Predictions of a model fitted to DFT for real and hypothetical materials

Calculations on the Ni2MgGe (1 1 0) surface (Fm-3m) with ML-RPBE yield a CO adsorption energy using the revised PBE functional of Hammer, Hansen and Nørskov of -1.32 eV.
With ML-RPBE, we obtain for the Fe3PtB2 (1 0 0) surface (Cm) an Ead of O using RPBE of -0.37 eV.